A fitted model's guesses for real and hypothetical materials

When YZr3In4 [No. 123] is calculated with ML-r2SCAN, the C33 is 132 GPa.
When Y2Pd3ZnSi4 [No. 115] is calculated with ML-r2SCAN, the C33 is 193 GPa.
We ran ML-r2SCAN on Ru2AgGe [No. 2] and found that its C33 is 258 GPa.
When MgZn2Cr3O8 [No. 166] is calculated with ML-r2SCAN+U, the C33 is 335 GPa.
When CaSr3Zn [P21/m] is calculated with ML-r2SCAN, the C33 is 26 GPa.
When La2Pd3CuGe4 [No. 115] is calculated with ML-r2SCAN, the C33 is 154 GPa.
We ran ML-r2SCAN on YTiGe3 [P63/mmc] and found that its C33 is 162 GPa.
When CdNi3As8 [Cm] is calculated with ML-r2SCAN, the C33 is 158 GPa.
When K2Ac2Ge3I6O25 [No. 2] is calculated with ML-r2SCAN, the C33 is 78 GPa.
We ran ML-r2SCAN+rVV10 on Sm6Ta2GeS15 [P4mm] and found that its C33 is 116 GPa.
We ran ML-r2SCAN on ScRh4Sn3 [No. 139] and found that its C33 is 211 GPa.
We ran ML-r2SCAN on Ba2Be2ZnSn2As2Rh6 [No. 107] and found that its C33 is 97 GPa.
When Ba2Pd3PtSb4 [No. 115] is calculated with ML-r2SCAN, the C33 is 121 GPa.
We ran ML-r2SCAN on BaIF [P4/nmm] and found that its C33 is 39 GPa.
We ran ML-r2SCAN on La2ZnPtAl4 [Amm2] and found that its C33 is 131 GPa.
When Ca3GaGe3 [Imm2] is calculated with ML-r2SCAN, the C33 is 106 GPa.